compound & symmetry & method & remark & highest zone-center phonon frequency [cm⁻¹] \\
\hline
Cd2Ge7O16 & R-3 & ML-DFT-r2SCAN & without LO-TO splitting & 820 \\
Hf2Te12Mo6S3O & Pnma & ML-r2SCAN+rVV10 & without LO-TO splitting & 493 \\
TiGe2O6 & Pnnm & ML-DFT-r2SCAN & without LO-TO splitting & 827 \\
V2Co2GaSb & I-42d & ML-DFT-r2SCAN & without LO-TO splitting & 314 \\